# Predictions of a model fitted to DFT for possibly hypothetical materials (not first-principles results)

ML-r2SCAN shifted to the HSE06 gap gives YbBaGe4N7 in No. 186 a n at 589 nm of 2.2. ML-r2SCAN+rVV10 gives SnAg2SiTe4 in No. 42 (at 300 kelvin) a frequency ω at which the normalized cumulative κL reaches 50% of 24 cm-1.